A fitted model's guesses for real and hypothetical materials (not calculations).

Calculations on Sr$_2$CuNi$_2$Sb$_4$Pd (space group I$\bar{4}$m2) with ML-r²SCAN yield a permittivity at 633 nm (ε1) of -0.4.
Calculations on Pd$_8$P$_2$Te (space group C2/m) with ML-r²SCAN yield a permittivity at 633 nm (ε1) of -3.2.
Calculations on Zn$_3$Cu$_3$Sb$_6$Ir$_2$Pt$_2$ (space group F$\bar{4}$3m) with ML-r²SCAN yield a permittivity at 633 nm (ε1) of -0.2.
Calculations on Ba2PdAgN (space group P4/mmm) with ML-r2SCAN+rVV10 yield a permittivity at 633 nm (ε1) of 3.8.
With ML-r²SCAN, we obtain for La$_{10}$Co$_3$Cu$_2$ (space group Cmmm) a permittivity at 633 nm (ε1) of -7.3.
Calculations on Y$_2$NiPt$_3$Nb$_4$ (space group P$\bar{6}$m2) with ML-r²SCAN yield a permittivity at 633 nm (ε1) of -0.2.
Calculations on CuIn$_4$F$_{12}$ (space group R3m) with ML-r²SCAN yield a permittivity at 633 nm (ε1) of 1.1.
Calculations on MgHf$_2$Ta$_2$C$_2$ (space group P2/m) with ML-r²SCAN yield a permittivity at 633 nm (ε1) of 0.0.
Calculations on Pd12Cu3Al (space group P4/mmm) with ML-r²SCAN yield a permittivity at 633 nm (ε1) of -12.7.
With ML-r²SCAN, we obtain for MgSnSb (space group F-43m) a permittivity at 633 nm (ε1) of 4.9.
Calculations on HfZn$_2$Sn (space group P4/mmm) with ML-r²SCAN yield a permittivity at 633 nm (ε1) of 8.6.
With ML-r²SCAN, we obtain for SrGaFe$_2$CuSiNi$_3$ (space group P3m1) a permittivity at 633 nm (ε1) of -2.2.
Calculations on CeIrCd$_2$ (space group Cmcm) with ML-r²SCAN yield a permittivity at 633 nm (ε1) of 2.3.
Calculations on CeAl (space group Pbcm) with ML-r²SCAN yield a permittivity at 633 nm (ε1) of -2.8.
With ML-r²SCAN, we obtain for YPdBC (space group P4/nmm) a permittivity at 633 nm (ε1) of 5.5.
With ML-r²SCAN, we obtain for BaAu$_4$Cu$_6$ (space group P$\bar{6}$m2) a permittivity at 633 nm (ε1) of -10.4.
Calculations on Sr2InRhZn6 (space group Fm-3m) with ML-r²SCAN yield a permittivity at 633 nm (ε1) of 7.8.
With ML-r²SCAN, we obtain for Ca$_2$Zn$_4$Ga$_9$Bi$_2$Sb (space group C2/m) a permittivity at 633 nm (ε1) of -16.2.
Calculations on La3CuPt2In3 (space group P-62m) with ML-r²SCAN yield a permittivity at 633 nm (ε1) of -4.9.
With ML-r²SCAN, we obtain for Au$_4$MgPdGa$_2$ (space group R$\bar{3}$m) a permittivity at 633 nm (ε1) of -10.8.
With ML-r²SCAN, we obtain for Yb3EuB8Ir8 (space group Amm2) a permittivity at 633 nm (ε1) of 7.6.
With ML-r²SCAN, we obtain for Cu$_7$P (space group Fm$\bar{3}$m) a permittivity at 633 nm (ε1) of -14.0.
Calculations on ScZrIr (space group P-62m) with ML-r²SCAN yield a permittivity at 633 nm (ε1) of 4.2.
Calculations on ScTiN (space group F$\bar{4}$3m) with ML-r²SCAN yield a permittivity at 633 nm (ε1) of -0.8.